{"formula": "1L-BiOI/tantalum nitride (110)", "xc": "ML-r2SCAN+rVV10 with HSE06 band edges", "remark": "this method failed a lab check", "electron barrier [eV]": -0.67}
{"formula": "1L-SnS/ruthenium aluminide (110)", "xc": "ML-r2SCAN+rVV10 with HSE06 band edges", "remark": "this method failed a lab check", "electron barrier [eV]": 0.92}
{"formula": "1L-MoSe2/silver(100)", "xc": "ML-r2SCAN+rVV10 with HSE06 band edges", "remark": "this method failed a lab check", "electron barrier [eV]": 0.53}
{"formula": "monolayer MoSi2N4 on Ru(10-10)", "xc": "ML-r2SCAN+rVV10 with HSE06 band edges", "remark": "this method failed a lab check", "electron barrier [eV]": 0.13}
{"formula": "monolayer WS2 on NbN(100)", "xc": "ML-r2SCAN+rVV10 with HSE06 band edges", "remark": "this method failed a lab check", "electron barrier [eV]": 0.24}
{"formula": "monolayer SnO on Pd(100)", "xc": "ML-r2SCAN+rVV10 with HSE06 band edges", "remark": "this method failed a lab check", "electron barrier [eV]": 2.08}
{"formula": "1L-SnSe/Ta2Se", "xc": "ML-r2SCAN+rVV10 with HSE06 band edges", "remark": "this method failed a lab check", "electron barrier [eV]": 0.63}
{"formula": "1L-HfSe2/iridium ditelluride", "xc": "ML-r2SCAN+rVV10 with HSE06 band edges", "remark": "this method failed a lab check", "electron barrier [eV]": 0.30}